Machine-learning estimates, not calculations

Within ML-estimated hybrid DFT (HSE06), a substitutional silver atom adjacent to an oxygen interstitial defect in c-silicon (remark: shallow levels aren't counted) is found to have a (0/-) charge transition level above the VBM of 0.79 eV. Oxygen-site tellurium adjacent to a nitrogen interstitial defect in monoclinic hafnium oxide was studied in ML-hybrid DFT (HSE06), where its binding energy for Fermi level at the host's own trapped hole's level (positive if bound) equals -3.19 eV. Silicon-site phosphorus adjacent to a missing carbon atom in 4H-silicon carbide (P6_3mc, no. 186) was studied in ML-hybrid DFT (HSE06), where its binding energy for P_Si^• + V_C^•• -> (P_Si–V_C)^••• (positive if bound) equals -0.62 eV.